Output of a DFT surrogate for real and hypothetical materials.

ML-DFT-r2SCAN run on a-Co₅₅P₃₂Fe₁₃ (remark: a learned potential made the glass) finished: formation energy relative to the pure elements = -0.24 eV/atom
ML-r2SCAN+rVV10 run on melt-quenched amorphous B₀.₄₉Hf₀.₂₇Si₀.₂₄O₁.₂₈N₀.₃₂ (remark: a learned potential made the glass) finished: formation energy relative to the pure elements = -2.56 eV/atom
ML-r2SCAN+rVV10 run on melt-quenched amorphous Te₆₆Sb₂₉Se₅ (remark: a learned potential made the glass) finished: formation energy relative to the pure elements = 0.02 eV/atom
ML-DFT-r2SCAN run on a-Fe₅₆B₃₄Nb₁₀ (remark: a learned potential made the glass) finished: formation energy relative to the pure elements = -0.06 eV/atom
ML-r2SCAN+rVV10 run on amorphous Ti70Cu30 oxynitride with 38% N (remark: a learned potential made the glass) finished: formation energy relative to the pure elements = -2.15 eV/atom
ML-r2SCAN+rVV10 run on amorphous Mo51Si31B18 oxide (remark: a learned potential made the glass) finished: formation energy relative to the pure elements = -2.48 eV/atom
ML-r2SCAN+rVV10 run on melt-quenched amorphous Te₄₀Ge₂₇Sb₂₁As₁₂ (remark: a learned potential made the glass) finished: formation energy relative to the pure elements = 0.07 eV/atom
ML-r2SCAN+rVV10 run on melt-quenched amorphous Si₇₂H₁₂O₁₀N₆ (density 2.371 g/cm³) (remark: a learned potential made the glass) finished: formation energy relative to the pure elements = -0.29 eV/atom
ML-r2SCAN+rVV10 run on melt-quenched amorphous Zn₀.₆₆Sn₀.₂₇In₀.₀₇O₁.₃₀₅ (remark: a learned potential made the glass) finished: formation energy relative to the pure elements = -1.64 eV/atom
ML-r2SCAN+rVV10 run on melt-quenched amorphous Al₂O₃-ZrO₂-HfO₂ (35.9 mol% ZrO₂ and 7.8 mol% HfO₂, balance Al₂O₃) (remark: a learned potential made the glass) finished: formation energy relative to the pure elements = -3.36 eV/atom
ML-DFT-r2SCAN run on a-Co₆₇B₂₄Mo₉ (remark: a learned potential made the glass) finished: formation energy relative to the pure elements = 0.04 eV/atom
ML-r2SCAN+rVV10 run on melt-quenched amorphous As₀.₁Se₀.₇S₀.₂ (remark: a learned potential made the glass) finished: formation energy relative to the pure elements = 0.07 eV/atom
ML-r2SCAN+rVV10 run on melt-quenched amorphous Na₂O-SiO₂-P₂O₅ (30.8 mol% Na₂O and 9.1 mol% P₂O₅, balance SiO₂) (remark: a learned potential made the glass) finished: formation energy relative to the pure elements = -2.67 eV/atom
ML-r2SCAN+rVV10 run on melt-quenched amorphous ZnO-GeO₂-P₂O₅ (32.8 mol% GeO₂ and 5.8 mol% P₂O₅, balance ZnO) (remark: a learned potential made the glass) finished: formation energy relative to the pure elements = -1.81 eV/atom
ML-r2SCAN+rVV10 run on amorphous Zn51In43Si6 oxide (remark: a learned potential made the glass) finished: formation energy relative to the pure elements = -1.77 eV/atom
ML-r2SCAN+rVV10 run on melt-quenched amorphous SnO₂-Ga₂O₃-In₂O₃-ZnO (21.6 mol% Ga₂O₃, 13.5 mol% In₂O₃ and 9.5 mol% ZnO, balance SnO₂) (remark: a learned potential made the glass) finished: formation energy relative to the pure elements = -1.82 eV/atom